* F6 K2 O4 P2 S1 in Pmm2: ML-HSE06 predicted band gap 6.7 eV